{"compound": "Sr10As2Se7", "space_group": "C2/m", "method": "ML-DFT-r2SCAN", "hole effective mass mp* [mₑ]": 1.07}
{"compound": "SrP2", "space_group": "P2_1/c", "method": "ML-DFT-r2SCAN", "hole effective mass mp* [mₑ]": 0.85}
{"compound": "ZnCdP2RuO9", "space_group": "P-1", "method": "ML-DFT-r2SCAN", "hole effective mass mp* [mₑ]": 7.2}
{"compound": "SnPb2CaCl8", "space_group": "P2/m", "method": "ML-r2SCAN+rVV10", "hole effective mass mp* [mₑ]": 0.90}
{"compound": "CsKHfO3", "space_group": "Cmcm", "method": "ML-DFT-r2SCAN", "hole effective mass mp* [mₑ]": 2.78}
{"compound": "C13H12ClVO", "space_group": "P-1", "method": "ML-r2SCAN+rVV10", "hole effective mass mp* [mₑ]": 18.8}
{"compound": "AuMgCsSe2", "space_group": "Cmme", "method": "ML-r2SCAN+rVV10", "hole effective mass mp* [mₑ]": 0.73}
{"compound": "CoGeB2O6", "space_group": "R-3", "method": "ML-r2SCAN+U", "hole effective mass mp* [mₑ]": 7.0}
{"compound": "CdAs4O11", "space_group": "P-1", "method": "ML-DFT-r2SCAN", "hole effective mass mp* [mₑ]": 5.8}
{"compound": "Mo5CoNaS2O20", "space_group": "P-1", "method": "ML-r2SCAN+U", "hole effective mass mp* [mₑ]": 5.7}
{"compound": "C12H13N2O8V", "space_group": "P-1", "method": "ML-r2SCAN+rVV10", "hole effective mass mp* [mₑ]": 9.7}
{"compound": "NiMoWO7", "space_group": "Pnma", "method": "ML-HSE06 with spin-orbit coupling where it matters, averaged at 300 K, over all directions", "direction-averaged hole mass from HSE06 [mₑ]": 4.2}